Surrogate-model predictions

ML-r2SCAN+rVV10 run on Ba3SnO (111)/YNi2 (111) interface finished: work of separation = 1.87 J/m^2
ML-r2SCAN+rVV10 run on Fm-3m Ir(111) on P63/mmc Nb2AlC(0001) finished: work of separation = 6.32 J/m^2
ML-r2SCAN+rVV10 run on I-42m Cu2ZnGeS4(110) on P-1 In4Sn3O12(100) finished: work of separation = 0.95 J/m^2
ML-r2SCAN+rVV10 run on SrMg2As2 (10-11)/BaMg2Sb2 (0001) interface finished: work of separation = 0.86 J/m^2
ML-r2SCAN+rVV10 run on InSe (0001) [P-6m2]/GaP (110) interface finished: work of separation = 0.19 J/m^2
ML-r2SCAN+rVV10 run on 1T'-MoTe2 (001)/LaMg2 (111) interface finished: work of separation = 1.47 J/m^2
ML-r2SCAN+rVV10 run on Fm-3m Rh(100) on Amm2 SrNb6O16(010) (remark: this method failed a lab check: work of separation) finished: work of separation = 1.86 J/m^2
ML-r2SCAN+rVV10 run on TiCoSb (110)/TbN (100) interface finished: work of separation = 1.79 J/m^2
ML-r2SCAN+rVV10 run on Ir2P (111)/PdTe2 (0001) interface finished: work of separation = 2.25 J/m^2
ML-r2SCAN+rVV10 run on TaB (001)/cubic CdS (110) interface (remark: this method failed a lab check: work of separation) finished: work of separation = 1.86 J/m^2
ML-r2SCAN+rVV10 run on SrSn2As2 (0001)/Ag5SbS4 (110) interface (remark: this method failed a lab check: work of separation) finished: work of separation = 0.45 J/m^2
ML-r2SCAN+rVV10 run on bcc W (111)/ThCu2P2 (10-11) interface (remark: this method failed a lab check: work of separation) finished: work of separation = 2.9 J/m^2
ML-r2SCAN+rVV10 run on CoGe (110)/NiB (010) interface finished: work of separation = 3.29 J/m^2
ML-r2SCAN+rVV10 run on FeNi3 (111)/YCu5 (11-21) interface finished: work of separation = 3.57 J/m^2
ML-r2SCAN+rVV10 run on Pm-3m Ti3AlN(100) on Cmcm CrB(111) finished: work of separation = 3.91 J/m^2
ML-r2SCAN+rVV10 run on Ti3AlN (100)/CuAl (10-1) interface finished: work of separation = 2.77 J/m^2
ML-r2SCAN+rVV10 run on C2/m Sc2Si2O7(010) on P-3m1 BaMg2Sb2(0001) finished: work of separation = 1.55 J/m^2
ML-r2SCAN+rVV10 run on AlN (10-10)/InSe (0001) [P-6m2] interface finished: work of separation = 0.43 J/m^2
ML-r2SCAN+rVV10 run on RuO2 (110)/HfRu (100) interface finished: work of separation = 6.66 J/m^2
ML-r2SCAN+rVV10 run on Pmmn Cu3Al(001) on Cmcm VB(111) finished: work of separation = 3.72 J/m^2
ML-r2SCAN+rVV10 run on Fm-3m DyH2(110) on P21/m MoTe2(001) finished: work of separation = 0.98 J/m^2
ML-r2SCAN+rVV10 run on BaO (100)/PrScO3 (101) interface finished: work of separation = 1.9 J/m^2
ML-r2SCAN+rVV10 run on RbLuSe2 (0001)/ZrCl2 (0001) interface finished: work of separation = 0.17 J/m^2
ML-r2SCAN+rVV10 run on FePd (001)/PrPt2 (110) interface finished: work of separation = 3.63 J/m^2